ML-r2SCAN meta-GGA gives Mg2SrTa6O11 (Cm) a shear modulus of 115 GPa. an ML model of a learned potential gives amorphous Si$_{0.33}$Al$_{0.29}$Ta$_{0.22}$La$_{0.16}$O$_{1.885}$ a density of 4.43 g/cm³. ML-r2SCAN meta-GGA gives MoW$_{2}$C$_{3}$ (#221) a predicted band gap of 0.00 eV. ML-r2SCAN meta-GGA predicts that Ca3In4Sn3GeIrRh4 (Imm2) has a plasma frequency of 3.61 eV. ML-r²SCAN+rVV10 gives P4$_{3}$2$_{1}$2 ZnP$_{2}$(001) on top of Amm2 La$_{4}$O$_{4}$Se$_{3}$(110) (remark: this method failed a lab check) a work of separation of 0.85 J/m². ML-r2SCAN meta-GGA predicts that the (11$\bar{2}$0) SrBi$_{3}$O$_{6}$ surface (#148) has a surface energy of 0.27 J/m². ML-r²SCAN+U gives CoGa$_{2}$GeO$_{6}$ (#15) a hole mass of 10.0 m_e. ML-r²SCAN and r²SCAN+rVV10 gives Ag$_{2}$MgSnS$_{4}$ (#121) a static dielectric constant of 8.3. ML-r²SCAN+rVV10 gives amorphous Hf$_{0.32}$Y$_{0.28}$La$_{0.23}$Ti$_{0.17}$O$_{1.745}$ (remark: a learned potential made the glass) a density of 6.64 g/cm³. ML-r2SCAN meta-GGA predicts that TaGeO$_{2}$F$_{5}$ (#12) has an electronic permittivity of 2.69. ML-r²SCAN+rVV10 with HSE06 band edges gives the Pm$\bar{3}$m RbMnF$_{3}$(111)/P4$_{2}$/mnm MnF$_{2}$(101) interface a valence offset (film less substrate) of -0.14 eV. ML-r²SCAN+rVV10 gives Tl$_{2}$YInCl$_{6}$ (#146) a bulk modulus of 18.6 GPa. ML-r²SCAN+U+rVV10 predicts that Co2(OH)3Br (C2/m) has a mean electron effective mass of 10.1 electron masses. ML-r²SCAN+rVV10 predicts that C22H24Pa2O8 (P-1) has a mean electron effective mass of 29 electron masses. ML-r²SCAN and r²SCAN+rVV10 predicts that NH$_{4}$ZnF$_{3}$ (#69) has an electronic permittivity of 2.28. ML-r²SCANh gives K$_{2}$CdSnTeSeO$_{2}$ (#14) a static dielectric constant of 8.3.